# Properties predicted by machine learning for possibly hypothetical materials (not simulated directly)

Compound	Space group	Functional	Universal anisotropy index
orthorhombic PtInW	Imm2	ML-DFT (r2SCAN)	0.72
orthorhombic Ni8Cu8Ca7Sr	Pmmm	ML-DFT (r2SCAN)	0.43
orthorhombic GaCu2Mg2	Fdd2	ML-DFT (r2SCAN)	0.62
Ca4Ga3Ge	R-3m	ML-DFT (r2SCAN)	1.73